At the ML-r²SCAN with HSE06 band edges level, a ScRe₂/6H-SiC(0001) Schottky junction (remark: this method failed a lab check) shows an n-type Schottky barrier height of 0.68 eV.

According to ML-r²SCAN with HSE06 band edges, a PtSn₂/Ga₂AsP(001) Schottky junction (remark: this method failed a lab check) has an n-type Schottky barrier height of 1.23 eV.

According to ML-r²SCAN with HSE06 band edges, a VNi₂/AlAs(110) Schottky junction (remark: this method failed a lab check) has an n-type Schottky barrier height of 0.78 eV.

At the ML-r²SCAN with HSE06 band edges level, a PtBi/diamond(110) Schottky junction (remark: this method failed a lab check) shows an n-type Schottky barrier height of 4.07 eV.

At the ML-r²SCAN with HSE06 band edges level, a Pd₂Ge/AlN(10-10) Schottky junction (remark: this method failed a lab check) shows an n-type Schottky barrier height of 3.04 eV.

At the ML-r²SCAN with HSE06 band edges level, a LaIr₂/Si(111) Schottky junction, with segregated Zn (remark: this method failed a lab check) shows an n-type Schottky barrier height of 0.59 eV.

At the ML-r²SCAN with HSE06 band edges level, a Mo₃Si/AlP(001) Schottky junction (remark: this method failed a lab check) shows an n-type Schottky barrier height of 0.67 eV.

According to ML-r²SCAN with HSE06 band edges, CoGa3 on Si(110) (remark: this method failed a lab check) has an n-type Schottky barrier height of 0.55 eV.

According to ML-r²SCAN with HSE06 band edges, a TiRu/AlAs(001) Schottky junction (remark: this method failed a lab check) has an n-type Schottky barrier height of 0.86 eV.

At the ML-r²SCAN with HSE06 band edges level, a ScB₁₂/6H-SiC(000-1) Schottky junction (remark: this method failed a lab check) shows an n-type Schottky barrier height of 1.68 eV.

According to ML-r²SCAN with HSE06 band edges, a Pb/AlGaN₂(000-1) Schottky junction (remark: this method failed a lab check) has an n-type Schottky barrier height of 2.77 eV.

At the ML-r²SCAN with HSE06 band edges level, a Mo₃Si/InAlP₂(110) Schottky junction (remark: this method failed a lab check) shows an n-type Schottky barrier height of 0.96 eV.

According to ML-r²SCAN with HSE06 band edges, a CaPb₃/Si(001) Schottky junction (remark: this method failed a lab check) has an n-type Schottky barrier height of 0.28 eV.

According to ML-r²SCAN with HSE06 band edges, RhBi2 on β-Ga2O3(010) (remark: this method failed a lab check) has an n-type Schottky barrier height of 0.91 eV.

According to ML-r²SCAN with HSE06 band edges, a VNi₃/InAs(001) Schottky junction (remark: this method failed a lab check) has an n-type Schottky barrier height of -0.33 eV.

According to ML-r²SCAN with HSE06 band edges, an Ir/SiGe(110) Schottky junction (remark: this method failed a lab check) has an n-type Schottky barrier height of 0.78 eV.

According to ML-r²SCAN with HSE06 band edges, a Ta₃B₄/AlGaN₂(000-1) Schottky junction (remark: this method failed a lab check) has an n-type Schottky barrier height of 1.50 eV.

According to ML-r²SCAN with HSE06 band edges, NbGe2 on ZnO(0001) (remark: this method failed a lab check) has an n-type Schottky barrier height of -0.47 eV.

According to ML-r²SCAN with HSE06 band edges, a Ta₂AlC/α-Ga₂O₃(0001) Schottky junction (remark: this method failed a lab check) has an n-type Schottky barrier height of 0.02 eV.

According to ML-r²SCAN with HSE06 band edges, a RuB₂/Ge(001) Schottky junction (remark: this method failed a lab check) has an n-type Schottky barrier height of 0.58 eV.

At the ML-r²SCAN with HSE06 band edges level, a CaAu₅/ZnO(0001) Schottky junction (remark: this method failed a lab check) shows an n-type Schottky barrier height of -0.16 eV.

According to ML-r²SCAN with HSE06 band edges, a Ru₂Si/Ge(001) Schottky junction (remark: this method failed a lab check) has an n-type Schottky barrier height of 0.62 eV.

According to ML-r²SCAN with HSE06 band edges, a Pt₃Ga/O-terminated diamond(111) Schottky junction (remark: this method failed a lab check) has an n-type Schottky barrier height of 3.84 eV.

At the ML-r²SCAN with HSE06 band edges level, a NiGa/AlGaSb₂(001) Schottky junction (remark: this method failed a lab check) shows an n-type Schottky barrier height of 0.50 eV.

At the ML-r²SCAN with HSE06 band edges level, Zr6FeAl2 on β-Ga2O3(-201) (remark: this method failed a lab check) shows an n-type Schottky barrier height of -0.28 eV.

According to ML-r²SCAN with HSE06 band edges, LaPt5 on H-terminated diamond(001) (remark: this method failed a lab check) has an n-type Schottky barrier height of 4.17 eV.

According to ML-r²SCAN with HSE06 band edges, a Zr₃Si₂/ZnO(0001) Schottky junction (remark: this method failed a lab check) has an n-type Schottky barrier height of -0.69 eV.

At the ML-r²SCAN with HSE06 band edges level, a V/O-terminated diamond(110) Schottky junction (remark: this method failed a lab check) shows an n-type Schottky barrier height of 2.88 eV.

At the ML-r²SCAN with HSE06 band edges level, PdIn on Ge(001) (remark: this method failed a lab check) shows an n-type Schottky barrier height of 0.63 eV.

According to ML-r²SCAN with HSE06 band edges, an YCu₂/BeTe(001) Schottky junction (remark: this method failed a lab check) has an n-type Schottky barrier height of 1.32 eV.

At the ML-r²SCAN with HSE06 band edges level, a ScSe/CdTe(110) Schottky junction (remark: this method failed a lab check) shows an n-type Schottky barrier height of 0.14 eV.

At the ML-r²SCAN with HSE06 band edges level, a HfZn₂/Si(110) Schottky junction (remark: this method failed a lab check) shows an n-type Schottky barrier height of 0.36 eV.